Calculated results with some random noise added

| crystal | space group | case | theory | remark | pair binding energy at total charge +1 [eV] |
|---|---|---|---|---|---|
| monoclinic HfO2 | P21/c | Mg on Hf's site next to Zr on Hf's site | approximate HSE06 | the host may rearrange around Mg_Hf–Zr_Hf(+1); a lower state of Mg_Hf–Zr_Hf(+1) may be missing; the host may rearrange around Mg_Hf(+1) | -0.23 |